Machine-learning estimates, not calculations

{"formula": "2H-moly disulfide", "case": "substitutional Mn on the Mo site neighboring substitutional P on the S site", "xc": "ML-HSE", "pair binding energy (positive = bound) for neutral pair from neutral constituents [eV]": 1.11}
{"formula": "alpha-aluminum(III) oxide", "sg": "R-3c, rhombohedral", "case": "substitutional Be on the Al site neighboring substitutional Ge on the Al site", "xc": "surrogate HSE", "remark": "shallow levels aren't counted", "(0/-2) CTL below the CBM [eV]": 2.03}